rhodium containing dissolved cobalt at 700 kelvin
functional: ML-r2SCAN meta-GGA
free energy of segregation to grain boundaries: -0.18 eV